Estimates from a network trained on simulations for real and hypothetical materials:

ML-r2SCAN predicts that the (C_Zr + Zr_C) defect complex in C₃ZrO₈ [P3₂21, #154] (charge: 0) has a ΔE for site exchange of a nearby atom pair of 4.2 eV.

ML-r2SCAN predicts that the B–Cu exchange defect in CuNb2BSe2 [P3m1] (charge: 0) has a ΔE for site exchange of a nearby atom pair of 3.5 eV.